Estimated by a model fitted to DFT

Formula & System & Functional & Result \\
\hline
bixbyite indium oxide & complex formed by a lithium interstitial defect and a hydrogen interstitial defect & surrogate HSE06 & E$_{b}$ (positive if bound) for E$_{F}$ = E$_{v}$ + E$_{g}$/2 -0.22 eV \\
β-silicon nitride & sulfur interstitial migration, singly positive & ML-estimated r2SCAN & migration barrier 0.65 eV \\